{"formula": "Al1 Mn6 Ru7 (01-12) surface", "sg": "R-3", "xc": "ML-DFT-r2SCAN", "surface energy [J/m2]": 2.57}
{"formula": "ordered Al0.25In0.75P", "sg": "F-43m", "case": "indium interstitial migration, ion charge: 3, path: the easiest", "xc": "ML-r²SCAN on a learned potential's paths", "migration barrier [eV]": 0.97}
{"formula": "O5 P1 Sb1", "sg": "P2_12_12_1", "xc": "ML-HSE06, on the structure from r²SCAN", "electronic permittivity in HSE06": 2.85}
{"formula": "B2 C2 Ca1", "sg": "P4/mbm", "case": "v_C^{0}, C-rich", "xc": "ML-DFT-r2SCAN", "formation energy [eV]": 3.14}